# Estimates from a network trained on simulations for real and hypothetical materials (not first-principles results)

[ML-r²SCAN] SrSi2B2O8 in Pnma: vibrational free energy (1000 K) = -100 meV/atom
[ML-r²SCAN] Ti4AlV4Ge4 in I4/m: vibrational free energy (1000 K) = -305 meV/atom
[ML-r2SCAN+rVV10] Cu3VTe4 in P-43m: vibrational free energy (1000 K) = -440 meV/atom
[ML-r²SCAN] Zr2Ni2SnSb in I-42d: vibrational free energy (1000 K) = -390 meV/atom
[ML-r²SCAN] TaFeP in Pnma: vibrational free energy (1000 K) = -287 meV/atom
[ML-r²SCAN] Cd2Ti3O8 in P4332: vibrational free energy (1000 K) = -219 meV/atom
[ML-r²SCAN] CuZnRhO4 in Imma: vibrational free energy (1000 K) = -203 meV/atom
[ML-r²SCAN] Nb4Co4Ge7 in I4/mmm: vibrational free energy (1000 K) = -350 meV/atom
[ML-r2SCAN+rVV10] Sr8Sn9Se3S15 in P21/m: vibrational free energy (1000 K) = -438 meV/atom
[ML-r2SCAN+U] NiCoCrO4 in Imma: vibrational free energy (1000 K) = -160 meV/atom
[ML-r²SCAN] ZnBeSe2 in I-42d: vibrational free energy (1000 K) = -330 meV/atom
[ML-r²SCAN] Ca4NF5 in C2/m: vibrational free energy (1000 K) = -285 meV/atom
[ML-r²SCAN] Sc4N2S3 in C2/m: vibrational free energy (1000 K) = -247 meV/atom
[ML-r²SCAN] Al14ZnIn2Ni7 in R3: vibrational free energy (1000 K) = -310 meV/atom
[ML-r2SCAN+rVV10] ordered Hg0.125Mg0.875Te in F-43m: vibrational free energy (1000 K) = -460 meV/atom
[ML-r²SCAN] Ca3In in Pm-3n: vibrational free energy (1000 K) = -483 meV/atom